Rough figures, taken from calculations and perturbed at random.

Q: What is the approximate r²SCAN E_mig for 3D diffusion for diffusion of Mo-site Ge via Mo vacancies in bcc Mo? A: 1.66 eV.
For the valence-band offset ΔE_v (barrier for holes) of the interface between a-Al₀.₈B₀.₂O₁.₀₉N₀.₂₇ and GaN (remark: a learned potential made the glass), approximate r2SCAN with hybrid band edges yields about 0.81 eV.
Estimated binding energy E_b for (Ga_Al–Cuᵢ)• formed from Ga_Al× + Cuᵢ• (positive if bound) for Ga on Al's site next to interstitial Cu in α-Al2O3 (R-3c) (approximate HSE): about -0.1 eV.
With the approximate HSE06+SOC functional, the conduction-band edge of Al₀.₂₅Ga₀.₇₅As₀.₄₃₇₅Sb₀.₅₆₂₅ above that of Al₀.₈₇₅Ga₀.₁₂₅As₀.₆₂₅Sb₀.₃₇₅ for an Al₀.₈₇₅Ga₀.₁₂₅As₀.₆₂₅Sb₀.₃₇₅/Al₀.₂₅Ga₀.₇₅As₀.₄₃₇₅Sb₀.₅₆₂₅ heterostructure on InP(001) works out to -0.2 eV.
With the approximate PBE0 functional, the metastable (0/-1) CTL above the VBM for an oxygen divacancy (V_O–V_O) in ferroelectric orthorhombic HfO₂ works out to about 5.48 eV.
The approximate HSE result for the binding energy E_b for neutral pair from neutral constituents (positive if bound) of the O–O complex (O_P–O_P) in zinc blende GaP (remark: the host may rearrange around O_P–O_P(0)) is about 1.13 eV.
In approximate r²SCAN, the lowest energy found relative to the nearest-neighbour configuration for defects 4.52 Å apart in charge state -1 associated with the Bi–Pt complex (Bi_Si–Pt_Si) in diamond cubic Si (remark: Bi_Si–Pt_Si(-1) has rearranged away from the named sites) is 0.27 eV.
The approximate HSE number for the binding energy E_b for neutral pair from neutral constituents (positive if bound) of a complex of substitutional P on the Si site and substitutional vanadium on the Si site in 4H-SiC is about 1.69 eV.
The lowest energy found relative to the nearest-neighbour configuration for defects 4.9 Å apart in charge state +2 for the O–Sn complex (O_P–Sn_In) in cubic InP (No. 216), according to approximate r²SCAN, is -0.2 eV.
For the Au–Si complex (Au_Si–Siᵢ) in diamond cubic Si (remark: Au_Si–Si_i(+1) has rearranged away from the named sites; Au_Si–Si_i(0) has rearranged away from the named sites), the approximate HSE metastable (+1/0) CTL above the VBM is about 0.93 eV.
Within approximate HSE, the energy of the highest-lying transition state in which the impurity atom moves for diffusion of Ca-site Cu via Ca vacancies in fluorite-type CaF₂ (q=-2, unpaired electrons: 1) comes to 0.81 eV.
According to approximate r2SCAN (VASP, relaxed), the ΔSBH for electrons for the carbon dopant replacing germanium at site 2 of atomic plane 1 (coordinated by 4 Ge) at the interface between germanium and amorphous Ni₀.₅₀Ge₀.₅₀, sample 1 equals -0.15 eV.
The approximate r2SCAN (VASP, on a learned potential's structure, mesh ang: 32) functional places the segregation energy per point defect for a (10-12) grain boundary in Ru with C in hole 3 at about -0.21 eV.
If you need the Arrhenius activation energy for diffusion for diffusion of Au-site Cu via Au vacancies in fcc Au, approximate r²SCAN gives about 0.6 eV.
Entry for the Cd–vacancy complex (Cd_Ga–V_P) in cubic GaP: approximate r²SCAN (0/-1) CTL above the VBM = 1.2 eV.
The table lists the approximate HSE06 (VASP, on a learned potential's structure, coarse mesh) segregation energy per point defect for a Σ19(331) grain boundary in Rh with O in hole 1 as -1.3 eV.
